# Surrogate-model predictions for known or invented materials (not calculations)

formula & symmetry & case & functional & ΔE$_f$ [eV] \\
\hline
W$_5$Mo & Cmmm, No. 65 & V$_{\mathrm{W}}^{0}$ center, W-rich & ML-DFT-r2SCAN & 3.4 \\